Ca3Ti2Co2Ag4O9 in Immm, No. 71 / ML-r2SCAN+U / formation energy from the elements -2.1 eV/atom